ML estimates for known or invented materials (not first-principles results).

Within ML-r2SCAN, the (110) face of InPt$_6$Sc$_{12}$ (Im$\bar{3}$, no. 204) is found to have a γ$_{surf}$ of 1.41 J m-2.
Cu with Au in solid solution (900 K) was studied in ML-r2SCAN, where its grain boundary segregation free energy equals -0.32 eV.
Ca$_2$O$_4$Zr (Pbca, no. 61) was studied in ML-r2SCAN, quasi-harmonic to first order, where its mean linear thermal expansion coefficient at 300 K from r2SCAN equals 8.1 ppm/°C.
bilayer TiS$_5$ was studied in ML-r2SCAN+rVV10 (remark: this method failed a lab check), where its W$_{sep}$ equals 0.288 J m-2.
Within ML-r2SCAN, a-HfO$_2$ with a crystalline ZrAlC$_2$ overlayer, with 4.5 interfacial O atoms per nm² (remark: a learned potential made the glass; this method failed a lab check) is found to have an eWF of 3.74 eV.
An isolated Sn solute atom in Sb (P6$_3$/mmc, no. 194) was studied in ML-r2SCAN, where its enthalpy of solution from the pure element equals 0.07 eV.
Within ML-r2SCAN, UFeGa5 (P4/mmm) is found to have a ħω_p of 2.54 eV.
Within ML-r2SCAN, FGeO$_4$Sb (Pnma, no. 62) is found to have an isotropic average of the lattice thermal conductivity tensor at 300 K without isotopic disorder (phonon Boltzmann equation, r2SCAN meta-GGA) of 9.0 W/m·K.
monolayer WSSe (Se side down) on Sb(01-12) was studied in ML-r2SCAN+rVV10, where its work per unit area to rigidly separate the interface equals 0.35 J m-2.
Within ML-DD-RSH-CAM, Se vacancy in CsTbZnSe3 (Cmcm) (remark: further charges may be stable; 4f levels left out) is found to have a charge-state transition level (0/+) referenced to the VBM of 1.89 eV.
Within ML-r2SCAN, an isolated Al solute atom in Ti (P6$_3$/mmc, no. 194) is found to have an enthalpy of solution from the pure element of -1.01 eV.
Within ML-r2SCAN+U, BiMg$_2$MnO$_6$ (R3, no. 146) is found to have an effective mass of a hole (m*$_h$) of 3.9 mₑ.
Within ML-r2SCAN+rVV10, Rb2ZnGeTe4 (C2/c) (temperature: 300) is found to have an isotropic average of the lattice thermal conductivity tensor at 300 K without isotopic disorder (phonon Boltzmann equation, r2SCAN meta-GGA) of 0.324 W/m·K.
ScNb3S6 (P1) was studied in ML-HSE06, where its predicted E$_g$ equals 0.66 eV.
Mg$_2$O$_6$SbTl (P$\bar{1}$, no. 2) was studied in ML-r2SCAN+rVV10, where its effective mass of a hole (m*$_h$) equals 3.8 mₑ.
Within ML-r2SCAN+rVV10, melt-quenched amorphous La$_{0.41}$Ti$_{0.38}$Ba$_{0.21}$O$_{1.59}$ (remark: a learned potential made the glass) is found to have a mass density of 5.23 g/cm3.
melt-quenched amorphous Si$_{0.86}$Mg$_{0.14}$O$_x$ was studied in ML-r2SCAN+rVV10 (remark: a learned potential made the glass), where its formation energy equals -2.96 eV atom⁻¹.
Ga$_6$Nb$_2$O$_{13}$Sr$_2$ (P2$_1$/m, no. 11) was studied in ML-HSE06, where its electronic contribution to the dielectric constant equals 3.98.
Within ML-HSE06+SOC, the Al$_{0.9375}$Ga$_{0.0625}$As/AlP interface, pseudomorphic on In$_{0.25}$Al$_{0.75}$P(001) (remark: this method failed a lab check) is found to have a conduction-band edge of the second layer above that of the first layer of -0.34 eV.
An isolated Hf solute atom in Ru (P6$_3$/mmc, no. 194) was studied in ML-r2SCAN, where its enthalpy of solution from the pure element equals -0.52 eV.
Within ML-r2SCAN with HSE06's shift, melt-quenched amorphous aluminum hafnium silicon oxynitride (Al$_{0.47}$Hf$_{0.31}$Si$_{0.22}$O$_{0.607}$N$_{0.772}$) (remark: a learned potential made the glass; this method failed a lab check) is found to have a predicted optical gap E$_{opt}$ from Tauc extrapolation of 3.93 eV.
The (001) surface of LiInSnO4 (P4122) was studied in ML-r2SCAN, where its ionization energy equals 6.35 eV.
Within ML-r2SCAN+rVV10, SnSeS (Pmm2) is found to have a conduction-band effective mass of 0.34 mₑ.
Within ML-r2SCAN, the (10$\bar{1}$2) face of AuPdSi (P6$_3$/mmc, no. 194) is found to have a vacuum work function of 4.90 eV.
The (001) face of Cl$_4$NiZn (P2$_1$/c, no. 14) was studied in ML-r2SCAN+U+rVV10, where its γ$_{surf}$ equals 0.15 J m-2.
Within ML-r2SCAN, Au$_2$Cs$_3$ORb (Immm, no. 71) is found to have a predicted E$_g$ of 0.67 eV.
Within an ML model of a dielectric-dependent hybrid+SOC, Ba0.5Sr0.5TiO3/SrSnO3 on PbTiO3(001) (remark: this method failed a lab check) is found to have a conduction-band edge of the second layer above that of the first layer of 0.25 eV.
Within ML-r2SCAN+rVV10, SnGeTe2 (Pmc21) is found to have a predicted E$_g$ of 0.37 eV.
amorphous Fe75Ga18Sr7 was studied in ML-r2SCAN (remark: a learned potential made the glass), where its formation energy equals 0.08 eV atom⁻¹.
The Co–Ta antisite pair in CaCo$_2$Ta$_2$ (I4/mmm, no. 139) (charge: 0) was studied in ML-r2SCAN, where its swap energy ΔE$_{swap}$ for two nearby atoms equals 2.21 eV.
Within ML-r2SCAN+rVV10, melt-quenched amorphous Hf$_{0.84}$Y$_{0.16}$O$_x$ (remark: a learned potential made the glass) is found to have a mass density of 8.86 g/cm3.
Within ML-PBEsol, C$_2$HfTi$_2$ (Immm, no. 71) is found to have a shear modulus of 133 GPa.